Y6Zn11Ir4Pt6 (C2/m) by ML-r2SCAN -> C33 183 GPa
YPSe (I4/mmm) by ML-r2SCAN -> abs. cross section per particle volume (small sphere in water, 400–700 nm) 17.2 μm²/μm³
ordered CaSe0.75S0.25 (R3m, No. 160) by ML-DD-r2SCANH with spin-orbit coupling -> minimum direct energy gap less the fundamental gap with the dielectric-dependent hybrid DD-r²SCANH 0.005 eV
BaCa3Ge2 (Pmc21, No. 26) by ML-r2SCAN -> integrated molar absorption coefficient of the strongest IR band 406 km/mol